Note: every value here is a machine-learned estimate of the named method's result; none was calculated or measured. Some random noise has been added.

This section concerns substitutional Te in the interfacial region of Mo/Ge(111) (remark: an idealized interface), whose segregation energy in surrogate r2SCAN is about -2.5 eV.
Using surrogate r2SCAN, we find that the interfacial segregation energy (energy at the preferred interface site, taking the semiconductor interior as zero) for one Mo atom in an interstitial position at the interface of Ge(111) with an overlayer of Zr (hcp) (remark: an idealized interface) is -3.6 eV.
What does surrogate r2SCAN give for the solute segregation energy (energy with the dopant at its preferred interface site less that with it in the semiconductor) of a single O interstitial sitting between the Ni3Ge film and the Si(001) surface (remark: an idealized interface)? about -0.3 eV.
[surrogate r2SCAN] The bulk-to-interface segregation energy for Zn substituting for Si located at the SiGe(110)/Hf2Au boundary (remark: an idealized interface) is -1.43 eV.
For an interstitial Al atom at the buried interface of Gd3Si5-covered Ge(110) (remark: an idealized interface), the segregation energy (energy change on moving the dopant from inside the semiconductor to its most stable interface site) expected from surrogate r2SCAN is about -2.74 eV.
Property: interfacial segregation energy (energy at the preferred interface site, taking the semiconductor interior as zero); system: Be at a site normally held by Si at the amorphous La2O3/Si(001) interface (remark: an idealized interface; a learned potential made the glass); surrogate r2SCAN value: -1.36 eV.
Surrogate r2SCAN predicts the bulk-to-interface segregation energy for interstitial Ni located at the Si(001)/BaSi6 (relaxed from COD 8103027) boundary (remark: an idealized interface) to be -0.55 eV.
With the surrogate r2SCAN functional, the interfacial segregation energy (energy at the preferred interface site, taking the semiconductor interior as zero) for interstitial F placed at the amorphous Nb2O5-on-Si(001) interface (remark: an idealized interface; a learned potential made the glass) works out to -2.4 eV.
Estimated interfacial segregation energy (energy at the preferred interface site, taking the semiconductor interior as zero) for a single Li interstitial where ZrPt3 meets SiGe(110) (remark: an idealized interface) (surrogate r2SCAN): -1.5 eV.
We consider substitutional N on the Si site at an interface site in the IrSn/Si(001) stack (remark: an idealized interface), for which the surrogate r2SCAN dopant segregation energy is -1.1 eV.
Note that the surrogate r2SCAN dopant segregation energy (positive if the dopant prefers the semiconductor interior to every interface site) for In on the Si sublattice at the SiGe(110) face beneath a layer of Sn (remark: an idealized interface) is -1.0 eV.
The predicted segregation energy (best interface site versus semiconductor bulk, negative values favour pile-up) for an interstitial Ta atom placed at the amorphous ErLaO3-on-Si(001) interface (remark: an idealized interface; a learned potential made the glass), using surrogate r2SCAN, is -3.20 eV.
Question: For substitutional N on the Ge site at the Ge(001) face beneath a layer of NiSi (MnP type) (remark: an idealized interface), what is the interfacial dopant segregation energy in surrogate r2SCAN? Answer: -1.9 eV.
What does surrogate r2SCAN give for the bulk-to-interface transfer energy (dopant energy at the best interface site minus that in the semiconductor) of the Eu/Si(001) interface with one Bi atom in place of a host Si atom (remark: an idealized interface)? -1.1 eV.
The table lists the surrogate r2SCAN segregation energy (minimum dopant energy over interface sites minus its energy within the semiconductor) for Zn at an interstitial site at the interface that Si(001) forms with Ni3Sb (relaxed from COD 1537947) (remark: an idealized interface) as -3.2 eV.
For the Cr interstitial at the interface of SiGe(001) with an overlayer of Tm (hcp) (remark: an idealized interface), the interface segregation energy expected from surrogate r2SCAN is -1.38 eV.
Question: For the Sb_Si substitutional defect at the interface of SiGe(001) with an overlayer of LuSi (CrB type) (remark: an idealized interface), what is the dopant segregation energy (best interface site relative to the semiconductor interior, negative if the interface is preferred) in surrogate r2SCAN? Answer: about 0.1 eV.
Surrogate r2SCAN puts the interfacial dopant segregation energy for a single Mg atom replacing Ge at the buried interface of Lu3Si5 (AlB2 type with ordered vacancies)-covered Ge(111) (remark: an idealized interface) at about -2.2 eV.
